Ni4B3 on Cd2SeTe(001) by ML-r²SCAN with HSE06 band edges (remark: this method failed a lab check) -> Schottky barrier to the conduction band 0.08 eV